Estimated by a model fitted to DFT

[surrogate r²SCAN+rVV10] KSmS2(10-14) grown on BiInO3(110): ideal work of separation = 0.81 J m-2
[surrogate r²SCAN+rVV10] LaYO3(001) grown on Zn2SnO4(010) [spinel (110)]: ideal work of separation = 2.27 J m-2
[surrogate r²SCAN+rVV10] Fm-3m HfN(100) on I41/amd HfSiO4(110) (remark: this method failed a lab check: work of separation): ideal work of separation = 1.31 J m-2
[surrogate r²SCAN+rVV10] Ra(110) grown on TiRu(100): ideal work of separation = 2 J m-2
[surrogate r²SCAN+rVV10] SmRh(110) grown on Sr3Sn2O7(100) (remark: this method failed a lab check: work of separation): ideal work of separation = 1.57 J m-2
[surrogate r²SCAN+rVV10] PdP2O6(010) grown on Ca4As2O(101): ideal work of separation = 1.27 J m-2
[surrogate r²SCAN+rVV10] LiF(110) (rock salt type)/Cu(001) interface (remark: this method failed a lab check: a work of adhesion's change between two substrates): ideal work of separation = 0.56 J m-2
[surrogate r²SCAN+rVV10] 6H SiC(10-10) grown on YCuS2(100): ideal work of separation = 1.52 J m-2
[surrogate r²SCAN+rVV10] KN3(100) grown on Si(111): ideal work of separation = 0.82 J m-2
[surrogate r²SCAN+rVV10] monoclinic MoTe2(001) grown on Ti2GaC(10-10): ideal work of separation = 0.85 J m-2
[surrogate r²SCAN+rVV10] Pd3Sn(111) grown on Ba2SnO4(001) (remark: this method failed a lab check: work of separation): ideal work of separation = 0.72 J m-2
[surrogate r²SCAN+rVV10] LiGa(111) grown on NaAlF4(010) (remark: this method failed a lab check: work of separation): ideal work of separation = 0.49 J m-2
[surrogate r²SCAN+rVV10] HoHg(110) grown on Ba2PbO4(110) (remark: this method failed a lab check: work of separation): ideal work of separation = 2.75 J m-2
[surrogate r²SCAN+rVV10] NbGe2(0001) grown on cubic CuI(111)A (remark: this method failed a lab check: work of separation): ideal work of separation = 1.02 J m-2
[surrogate r²SCAN+rVV10] Ni3N(11-21) grown on Ta2Si(101): ideal work of separation = 4.82 J m-2
[surrogate r²SCAN+rVV10] Sr2Nb2O7(010) grown on Ga2AsP(112) [zincblende (110)]: ideal work of separation = 0.92 J m-2